Output of a DFT surrogate for real and hypothetical materials (not simulated directly):

We ran ML-DD-RSH-CAM on Mo_Mn in olivine MnPO4 (remark: further charges may be stable) and found that its transition level above valence band (+1/0) is 3.36 eV.